Machine-learning estimates, not calculations

We ran surrogate HSE06 on a complex of manganese substituting for gallium and sulfur replacing a nitrogen atom in wurtzite GaN and found that its association energy for Mn_Ga(-1) + S_N(+1) → Mn_Ga–S_N(0) is 0.85 eV. When a Co interstitial beside C at an O site in monoclinic HfO2 is calculated with ML-HSE06, the binding energy of the +1 complex is 1.91 eV. When a Zr_Si substitution beside beryllium substituting for silicon in α-quartz SiO2 is calculated with ML-estimated HSE06, the energy released by the reaction Be_Si(0) + Zr_Si(0) → Be_Si–Zr_Si(0) is 1.2 eV. We ran ML-predicted HSE06 on N at an interstitial site and substitutional Zr on the Al site side by side in corundum (Al2O3) and found that its binding energy (positive if they attract) (Fermi level at mid-gap) is 1.54 eV. We ran ML-estimated HSE06 on a complex of Sr replacing a Zr atom and a Li_i interstitial in monoclinic ZrO2 in P21/c and found that its defect-pair binding energy for Sr_Zr(0) + Li_i(+1) → Sr_Zr–Li_i(+1) is 0.34 eV. We ran ML-estimated HSE06 on a Co interstitial paired with interstitial H in diamond cubic Si and found that its binding energy (positive if they attract) (Co_i(+1) + H_i(+1) → Co_i–H_i(+2)) is -0.2 eV. We ran surrogate HSE06 on a complex of one Li atom in place of a host Cd atom and Ta at a site normally held by Cd at nearest-neighbour separation in zinc-blende CdTe and found that its binding energy (positive if they attract) (Fermi level at the conduction band's bottom) is 0.31 eV.